Approximate values from a learned model (not simulated directly).

In2SiO4(SnO3) in P-1, for T = 300 K by ML-DFT (r2SCAN) -> 90% quantile of the κL-weighted phonon frequency distribution 192 cm⁻¹
Cs3InSiP3 in P21/c by ML-r²SCAN with spin–orbit coupling -> valence-band spin splitting 0.00 meV
C18H18N4O10S2 in P-1 by ML-r²SCAN with spin–orbit coupling -> conduction-band spin-splitting coefficient α 0.0000 eV Å
ScAl6Ga4 in R-3m by ML-DFT (r2SCAN) -> Im ε_inter at ħω = 1.25 eV 68
Cr7In in I4/mmm by ML-DFT (r2SCAN) -> average sound speed v_avg 4.00 km s⁻¹
CaAgYS3 in P21/m by ML-DFT (r2SCAN) -> elastic modulus 68 GPa
Ni6Pd9In in Pbam by ML-DFT (r2SCAN) -> density ρ 10.8 g cm⁻³
Mg4ZnInC2 in P-6m2 by ML-DFT (r2SCAN) -> optical reflectivity R at 650 nm 60.6 %
RaFe12Ni4ScO18 in P4/nmm by ML-r²SCAN+U -> saturation magnetisation μ_0M_s 0.008 T
VSrF7 in C2/c by ML-r²SCAN+U -> saturation magnetisation μ_0M_s 0.008 T
NaYMg2S4 in P-3m1 by ML-r²SCAN+rVV10 -> bulk modulus B 55 GPa
Mg2Y in contact with InGaP2 (001) by ML-r²SCAN with HSE06 band edges (remark: this method failed a lab check) -> p-type Schottky barrier 1.22 eV
YNi2Al2C in P3m1 by ML-DFT (r2SCAN) -> solar energy absorption of an opaque layer 47.0 %
sodium hexafluoronickelate(III) in P21/c by ML-r²SCAN+U -> minimum phonon thermal conductivity 1.14 W/(m K)
CaFeGaBi in Pmmm by ML-r²SCAN+rVV10 -> Im ε_inter at ħω = 1.25 eV 30.5
Ca2MgAlGaO6 in C2/m by ML-DFT (r2SCAN) -> electron Fröhlich coupling constant 2.11
TiFeRu6 in P4/mmm by ML-DFT (r2SCAN) -> product of resistivity and electron mean free path along the most favourable axis 7.8 ×10⁻¹⁶ Ω m²
Ba2MgF6 in Cmce, at 300 K by ML-r²SCAN+U -> c-axis lattice thermal conductivity 1.52 W/(m K)
orthorhombic perovskite BaTiO3 (100)/cubic Sc2O3 (100) stack by ML-r²SCAN+rVV10 with HSE06 band edges -> electron barrier from Sc2O3 into BaTiO3 -1.86 eV
Mo2Si in P-62m by ML-DFT (r2SCAN) -> elastic modulus 285 GPa
Ho4Ga8FeCoNi4 in Amm2 by ML-DFT (r2SCAN) -> optical reflectivity R at 633 nm 54.9 %
CsZrAs2S2 in Imm2 by ML-DFT (r2SCAN) -> Im ε_inter at ħω = 0.75 eV 1.27
SnTiTe2 in Pc by ML-r²SCAN+rVV10 -> density ρ 6.22 g cm⁻³
ZnCd5GeI4Cl12 in P21/m by ML-r²SCAN with spin–orbit coupling -> electronic band gap at the r2SCAN+SOC level 1.70 eV